- MoSeS (molybdenum sulfide selenide) (P-3m1), vacancy on the Se sublattice: ML-r²SCAN+rVV10 with HSE06 band edges (remark: further charges may be stable) transition level above valence band (0/-1) 0.80 eV
- BiAuTe2 (Pnma): ML-r²SCAN+rVV10 formation energy -0.08 eV/atom
- FePdF4 (I4/mcm), at a temperature of 300 K: ML-r²SCAN isotopically pure lattice thermal conductivity 4.9 W/(m K)
- Au5Ga (P-62m): ML-r²SCAN shear modulus 17.2 GPa
- bilayer MgMoSO6: ML-r²SCAN+rVV10 (remark: this method failed a lab check) work of separation 0.429 J/m²
- W(110) (Im-3m)/TmNiSb(100) (F-43m): ML-r²SCAN+rVV10 (remark: this method failed a lab check) work of separation 3.26 J/m²
- crystalline Zr3MoN4 on amorphous Al2O3 with 4.5 O/nm² between them: ML-r²SCAN (remark: a learned potential made the glass; this method failed a lab check) effective work function 4.74 eV
- Al0.44In0.28Hf0.22Ti0.06O1.64 glass: ML-r²SCAN with HSE06's shift (remark: a learned potential made the glass; this method failed a lab check) predicted Tauc gap 4.19 eV
- IrAs3O9 (C2/c): ML-HSE predicted band gap 2.45 eV
- BaSrYSbO6 (Pmma): ML-r²SCAN electronic permittivity 3.83
- Si0.09As0.13Sb0.19Se0.59 glass: an ML model of a learned potential density 4.37 g/cm³
- graphite–monolayer MoTe2 interface: ML-r²SCAN+rVV10 with HSE06 band edges (remark: this method failed a lab check) electron barrier 0.85 eV
- Mg0.07Ge0.14Sb0.51S0.28 glass: an ML model of a learned potential density 4.93 g/cm³
- glassy W0.54Co0.08B0.38: ML-r²SCAN (remark: a learned potential made the glass) formation energy 0.04 eV/atom
- Pd(001)/Sr-terminated SrHfO3(101) (orthorhombic perovskite structure) interface: ML-r²SCAN+rVV10 with HSE06 band edges electron barrier 3.11 eV
- Ta2Se–monolayer InSe interface: ML-r²SCAN+rVV10 unrelaxed work of separation 0.30 J/m²
- ZrSiS–monolayer SnS2 interface: ML-r²SCAN+rVV10 unrelaxed work of separation 0.24 J/m²
- In16O23 (C2): ML-r²SCAN+U formation energy -1.83 eV/atom
- Ibam Na3AgO2(001) on Pbcn CaNb2O6(100): ML-r²SCAN+rVV10 with HSE06 band edges valence offset (film less substrate) 2.75 eV
- silicon calcium oxynitride glass (Ca/(Si+Ca) = 0.47, N/(N+O) = 0.39): ML-r²SCAN+rVV10 (remark: a learned potential made the glass) density 2.91 g/cm³
- Na2GaAgGe3As5 (P1): ML-r²SCAN hole mass 0.66 m_e
- Y(0001)–monolayer BiOCl interface: ML-r²SCAN+rVV10 unrelaxed work of separation 4.95 J/m²
- Al0.52Ta0.32Hf0.16O1.9 glass: ML-r²SCAN with HSE06's shift (remark: a learned potential made the glass; this method failed a lab check) predicted Tauc gap 4.97 eV
- MgGeB2O6 (C2/c): ML-r²SCAN electron effective mass 0.63 m_e